Compound & Theory & Interface dipole [eV] \\
\hline
Ibam Ba$_{2}$ZnAs$_{2}$(110)/F$\bar{4}$3m SiC(110) interface & ML-r2SCAN+rVV10 & -2.7 \\
Fm$\bar{3}$m RbBr(100)/R$\bar{3}$ ZnPtF$_{6}$(01$\bar{1}$2) interface & ML-r2SCAN+rVV10 & -1.5 \\
Fd$\bar{3}$m LaRu$_{2}$(110)/Fd$\bar{3}$m ZnGa$_{2}$O$_{4}$(100) interface & ML-r2SCAN+rVV10 & -1.9 \\
I41/amd Mg2NF(001) on F-43m InSb(100) & ML-r2SCAN+rVV10 & -1.3 \\